formula & space group & theory & result \\
\hline
BaCrReS6 & P312 & ML-r2SCAN+U & B$_0$ 46 GPa \\
Ca$_3$Fe$_2$ZrO$_9$ & P6$_3$mc & ML-hybrid DFT (HSE06) & clamped-ion dielectric permittivity ε(∞) 6.1 \\